Machine-learning estimates, not calculations

1. cubic CsPbCl₃(100)/ilmenite-type CaSnO₃(101̄4) junction: estimated r2SCAN+rVV10 work of separation W_sep 0.84 J/m²
2. cubic MgAu(111)/face-centered cubic Th(111) junction: estimated r2SCAN+rVV10 work of separation W_sep 2.48 J/m²
3. Pm-3m TbZn(111) on Pm-3m FeNi3(111): estimated r2SCAN+rVV10 work of separation W_sep 3.41 J/m²
4. P63/mmc NiSb(10-10) on I4/mmm BaO2(001): estimated r2SCAN+rVV10 (remark: this method failed a lab check: work of separation) work of separation W_sep 0.38 J/m²
5. Cmcm TiSi2(021) on Pm-3m NbIr3(110): estimated r2SCAN+rVV10 work of separation W_sep 5.36 J/m²
6. cubic ZrMo₂(110)/chalcopyrite AgInTe₂(110) junction: estimated r2SCAN+rVV10 (remark: this method failed a lab check: work of separation) work of separation W_sep 2.38 J/m²
7. tetragonal Pt₂Si(112)/hexagonal YB₂(112̄0) junction: estimated r2SCAN+rVV10 work of separation W_sep 3.46 J/m²
8. zinc-blende AgI(110)/orthorhombic RbO(011) junction: estimated r2SCAN+rVV10 work of separation W_sep 0.32 J/m²